ML estimates for possibly hypothetical materials (not simulated directly):

| Compound | Space group | Theory | Electron effective mass [m_0] |
|---|---|---|---|
| tetragonal Rb2BaNp2O7 | I4/mmm | ML-r2SCAN meta-GGA | 5.5 |
| orthorhombic Ba2SrWS6 | Immm | ML-r2SCAN meta-GGA | 0.46 |
| triclinic C12H10Br3N3O2 | P-1 | ML-r2SCAN+rVV10 | 6.4 |
| tetragonal SrLaON | P4/mmm | ML-r2SCAN meta-GGA | 0.35 |
| Rb2RePb3I12 | Fm-3m | ML-r2SCAN+rVV10 | 1.82 |
| monoclinic Pb3La2S6 | C2/m | ML-r2SCAN+rVV10 | 0.59 |
| NpGe2F8 | C2/m | ML-r2SCAN+rVV10 | 31 |
| trigonal Zn5In2S8 | P3_2 | ML-r2SCAN meta-GGA | 0.224 |
| Li4CePr3Te4Se4 | P1 | ML-r2SCAN meta-GGA | 1.30 |
| Cs2BiCuBr6 | P3m1 | ML-r2SCAN+rVV10 | 0.41 |
| triclinic Ge24H12B2N4S4 | P-1 | ML-r2SCAN+rVV10 | 0.54 |
| PbAl2S4 | Cccm | ML-r2SCAN+rVV10 | 0.74 |
| orthorhombic FrNa3Cl4 | Cmcm | ML-r2SCAN meta-GGA | 0.40 |
| monoclinic Rb2BaSnO3 | P2_1/m | ML-r2SCAN meta-GGA | 1.09 |
| trigonal Cs3MgCdSnBr9 | P-3m1 | ML-r2SCAN+rVV10 | 0.43 |
| CoVO4 | P21 | ML-r2SCAN+U | 2.72 |
| hexagonal La3AgSnSe7 | P6_3 | ML-r2SCAN+rVV10, without spin-orbit coupling, over all directions | 0.93 |
| monoclinic Ti2Cu6Mo3O18 | C2/m | ML-r2SCAN+U | 3.5 |
| tetragonal Al8In2Ga4W3O30 | P4_2/mnm | ML-r2SCAN meta-GGA | 1.79 |
| monoclinic Ba5Si2N6 | C2/c | ML-r2SCAN meta-GGA | 0.74 |
| Ac4Te3H4Se | P63/mmc | ML-r2SCAN meta-GGA | 0.46 |
| rhombohedral La11Fe3O18 | R-3 | ML-r2SCAN meta-GGA | 4.6 |
| monoclinic PbSn6GeS8 | Pm | ML-r2SCAN+rVV10 | 0.34 |
| monoclinic SrVO3F | P2_1/m | ML-r2SCAN meta-GGA | 4.2 |